Surrogate-model predictions for possibly hypothetical materials (not calculations):

Q: What does ML-r2SCAN+rVV10 with HSE06 band edges give for the Al(111)/SnSe monolayer contact (remark: this method failed a lab check)?
A: The Schottky barrier Φ_n is 0.62 eV.